Estimates, from a fitted model

Columns: ML-estimated refractive index; ML-estimated dielectric constant; ML-estimated coefficient of thermal conductivity [W/(m K)]; ML-estimated T_m [K]; ML-estimated enthalpy of formation ΔH_f [eV/atom]
VAg2P2H12O14 = 1.70, 7.0, 1.06, 605, -1.39
K3RbFeSbF10 = 1.43, 7.4, 0.99, 935, -2.78
cesium calcium manganese bromide Cs6CaMnBr10 = 1.69, 6.3, 0.498, 873, -2.01
Bi2Te2O9 = 2.21, 20, 2.73, 1242, -1.23
Sr0.08Fe0.92H4Cl2O2 = 1.66, 5.7, 1.79, 564, -1.16
Na4Ca3Si2N6 = 2.04, 15, 4.07, 1533, -0.98
As3N5 = 2.38, 11, 20.6, 799, 0.38
TeMo3Se4.2S2.8I6 = 3.08, 10, 0.78, 681, -0.34
MgTa2Sn3Se6S3 = 3.59, 43, 0.83, 1171, -0.80
Pb0.552Cd0.2457Cu0.0273Sr0.175F2 = 1.65, 16, 0.85, 1059, -2.68
SbRh3S4F6 = 2.58, 10, 2.17, 946, -1.32
LuCl5Se2O8 = 1.67, 5.6, 1.74, 491, -1.08
terbium potassium tungsten oxide TbKW2O8 = 2.03, 12, 2.85, 1590, -2.71
KPS3 = 2.00, 8.0, 1.51, 729, -0.80
Rb2PdBrCl7 = 1.99, 5.7, 0.70, 529, -1.16
NaTbGe3O8 = 1.75, 10, 2.17, 1534, -2.42